Predictions of a model fitted to DFT for real and hypothetical materials:

According to ML-r²SCAN+rVV10, Ge10H12MnN2O6 in C2/c has an energy distance to the next-lowest conduction band with the same spin orientation of 0.11 eV.

At the ML-r²SCAN+rVV10 level, K3Y3HfS8 in R-3m shows a density ρ of 3.45 g/cc.

At the ML-DFT-r2SCAN level, the neutral point defect V_{Sr} in SrLa2GaSi2Ir in P2_13 shows a vacancy-induced change in total magnetic moment of 0.000 Bohr magnetons.

At the ML-DFT-r2SCAN level, Au3Mo3AgMg14 in P-1 shows a VLT (10 nm film) of 20.0 %.

At the ML-DFT-r2SCAN level, SrCaZn6O8 in I-4c2 shows an electron mass m* in the basal (ab) plane of 0.272 m0.

At the ML-r²SCAN+U level, Be6ScAlB6O18 in R-3 shows an electron mass parallel to the c-axis of 15.1 m0.

According to ML-DFT-r2SCAN, Sc4AuGa12 in Im-3m has an E of 114 GPa.

At the ML-r²SCAN shifted to the HSE06 gap level, Ga(SH)S in Pnma shows a birefringence (λ = 589 nm) of 0.125.